Values estimated by a neural network for real and hypothetical materials

monoclinic Pt<sub>4</sub>Mg<sub>9</sub>Y<sub>11</sub> (C2/m, monoclinic) / ML-r²SCAN / formation energy from the elements -0.51 eV atom⁻¹
rhombohedral PdFeTiZrF<sub>12</sub> (R-3m, rhombohedral) / ML-r2SCAN+U / formation energy from the elements -3.13 eV atom⁻¹